crystal	space group	case	functional	remark	result
amorphous Mg38Ti35Al27 oxide	-	-	ML-r2SCAN+rVV10	a learned potential made the glass	density 3.42 g/cm3
PdAu3	Pmna, #53	pair of Au_Pd and Pd_Au antisite defects, charge: 0	ML-r²SCAN	-	formation energy of a close antisite pair 0.26 eV
Ga11Si12AsSe36	P321	-	ML-HSE06+D3	-	formation energy from the elements -0.54 eV atom⁻¹
a-Sn21Nb8.8W1.6O68.7	-	-	ML-r2SCAN+rVV10	a learned potential made the glass	Young's modulus of elasticity 106 GPa
Li3NbTe3Se	R3m, #160	-	ML-r2SCAN+rVV10	-	formation energy from the elements -0.84 eV atom⁻¹
HfSi2	I41/amd, #141	(112) facet	ML-BEEF-vdW, on RPBE's structures	-	adsorption energy ΔE_ads of CO calculated with the BEEF-vdW functional -1.16 eV
Sc2RuSn	P4/mmm	(102) surface	ML-r²SCAN	-	vacuum work function 3.97 eV
Zr3BN5	P4/ncc	Si on B's site	ML-r2SCAN with HSE06 band edges	further charges may be stable	(0/+) charge transition level above the VBM 2.14 eV
SrSnSe2	P4/mmm, #123	-	ML-r2SCAN+rVV10	-	bulk modulus B 50.6 GPa
CH3CoNa3O7As2	P21/m, #11	-	ML-HSE	-	electronic contribution to the dielectric constant 2.69
La3Y2Se3S2F5	P4/nmm, #129	at 300 K	ML-r²SCAN	-	lattice thermal conductivity κ_pure of isotopically pure material 3.15 W/m·K
Ti3W4C7	R-3m, #166	(10-11) facet	ML-r²SCAN	-	γ_surf 3.40 J/m2
SrNb2O6(011) (P21/c)/KPrO2(10-14) (R-3m) stack	-	-	ML-r2SCAN+rVV10	this method failed a lab check	W_sep 1.07 J/m2
Ni4CuZn5	P4/mmm, #123	(110) facet	ML-r²SCAN	-	γ_surf 1.63 J/m2
Li5Zr2Al2In3Sn3O20	P21/c, #14	-	ML-r2SCAN+rVV10	-	me* 0.45 m_0
Cs4PdWBr12	C2/m, #12	-	ML-r2SCAN+U+rVV10	without LO-TO splitting	top zone-centre optical mode 255 cm^-1
a-Si24.9Sc8.4Y1.8O65	-	-	an ML model of a learned potential	-	density 2.63 g/cm3
HfTiO4	Pnc2	-	ML-r2SCAN and r2SCAN+rVV10	-	low-frequency dielectric constant 32.5
a-SiO2/a-HfO2 interface with Cs–W oxide interlayer (cation ratio 50:50)	-	-	ML-r²SCAN	a learned potential made the glass; this method failed a lab check; the HfO2 is largely crystalline	Vt shift -1.230 V
ScCu2Ga on β-Ga2O3(010)	-	-	ML-r2SCAN with HSE06 band edges	this method failed a lab check	electron injection barrier 0.08 eV
CaMgAg4F16	P4/mcc	-	ML-r2SCAN+rVV10	-	me* 2.10 m_0
Ag2CuAsTe4	I-42m, #121	V_{Ag}^{0} center, Ag-rich	ML-r2SCAN+rVV10	-	formation energy 0.18 eV
Au6Zn2Ge	C2/m, #12	-	ML-r²SCAN	-	bulk modulus B 120 GPa
Ti3InBi	R3m	-	ML-r2SCAN+rVV10	-	formation energy from the elements -0.18 eV atom⁻¹